A fitted model's guesses for possibly hypothetical materials (not calculations):

Calculations on ScZn$_2$Ga [P3] with ML-r2SCAN yield a predicted band gap of 0.0 eV.